Machine-learning estimates for possibly hypothetical materials

Task: estimate the ML-r²SCAN shifted to the HSE06 gap+SOC result for the bismuth scandium gallium oxide BiScGa2O6 [R3, rhombohedral].
Answer: birefringence at long wavelengths 0.060

Q: What does ML-r²SCAN+U+rVV10 shifted to the HSE06 gap give for Cs3Mo2I9 [P63/mmc]?
A: The birefringence at long wavelengths is 0.0267.

Q: What does ML-r²SCAN shifted to the HSE06 gap+SOC give for ScBMoO6 [Fddd, orthorhombic]?
A: The birefringence at long wavelengths is 0.075.

Q: What does ML-r²SCAN shifted to the HSE06 gap give for RbKAg2Cs12Ti4O16 [I4/m]?
A: The birefringence at long wavelengths is 0.0192.

Q: What does ML-r²SCAN+rVV10 shifted to the HSE06 gap give for CsAlSbH [P3m1, trigonal]?
A: The birefringence at long wavelengths is 0.39.

Task: estimate the ML-r²SCAN+rVV10 shifted to the HSE06 gap result for C16H32N4O8S2 [P-1, triclinic].
Answer: birefringence at long wavelengths 0.183

Q: What does ML-r²SCAN+rVV10 shifted to the HSE06 gap give for K3TaPo3Se [R3m, rhombohedral]?
A: The birefringence at long wavelengths is 0.135.

Q: What does ML-r²SCAN+rVV10 shifted to the HSE06 gap give for Ba2LiGaSe2S2 [Pmmn, orthorhombic]?
A: The birefringence at long wavelengths is 0.051.

Q: What does ML-r²SCAN shifted to the HSE06 gap give for the copper gallium oxide Cu2GaO4 [I41/amd, tetragonal]?
A: The birefringence at long wavelengths is 0.78.

Q: What does ML-r²SCAN shifted to the HSE06 gap give for the barium indium fluoride Ba2InF7 [R3m, rhombohedral]?
A: The birefringence at long wavelengths is 0.0064.

Task: estimate the ML-r²SCAN+U shifted to the HSE06 gap result for CaNiGe5Te3Ir6O24 [C2/c, monoclinic].
Answer: birefringence at long wavelengths 0.198

Q: What does ML-r²SCAN+U shifted to the HSE06 gap give for Al6NO12 [P-1, triclinic]?
A: The birefringence at long wavelengths is 0.27.

Task: estimate the ML-r²SCAN shifted to the HSE06 gap result for Pa2In5B6PbO22 [C2/m].
Answer: birefringence at long wavelengths 0.209

Task: estimate the ML-r²SCAN shifted to the HSE06 gap result for Cs2CaZnNiSn2 [P-1].
Answer: birefringence at long wavelengths 0.67

Task: estimate the ML-r²SCAN+rVV10 shifted to the HSE06 gap result for BaSnOTe [Pnma].
Answer: birefringence at long wavelengths 0.73

Task: estimate the ML-r²SCAN shifted to the HSE06 gap result for KTiAtO6 [P312, trigonal].
Answer: birefringence at long wavelengths 0.218

Task: estimate the ML-r²SCAN shifted to the HSE06 gap result for Sr3CaTc2N6 [P-3m1].
Answer: birefringence at long wavelengths 0.167

Task: estimate the ML-r²SCAN+rVV10 shifted to the HSE06 gap result for the zinc indium selenide ZnIn2Se4 [R3m, rhombohedral].
Answer: birefringence at long wavelengths 0.150

Task: estimate the ML-r²SCAN+U shifted to the HSE06 gap result for Ta2MoO7 [P3121].
Answer: birefringence at long wavelengths 0.099

Q: What does ML-r²SCAN+rVV10 shifted to the HSE06 gap give for InAl2Sb3 [P-4m2]?
A: The birefringence at long wavelengths is 0.0109.

Task: estimate the ML-r²SCAN+rVV10 shifted to the HSE06 gap result for NaZr3Si9H7O14 [P-1, triclinic].
Answer: birefringence at long wavelengths 0.109

Q: What does ML-r²SCAN shifted to the HSE06 gap give for the barium copper chloride Ba2CuCl6 [I4/mmm, tetragonal]?
A: The birefringence at long wavelengths is 0.144.

Task: estimate the ML-r²SCAN+rVV10 shifted to the HSE06 gap result for AgGaGeTe4 [P-1, triclinic].
Answer: birefringence at long wavelengths 0.103

Q: What does ML-r²SCAN shifted to the HSE06 gap give for Li2B4N5H [Pnma]?
A: The birefringence at long wavelengths is 0.153.